# A fitted model's guesses for materials that may not exist (not first-principles results)

With ML-DFT (r2SCAN), we obtain for CoMnHf₆ (P4/mmm, #123) a universal anisotropy index of 0.256.
Calculations on Ba2NiPdS (P4/mmm) with ML-DFT (r2SCAN) yield a universal anisotropy index of 1.17.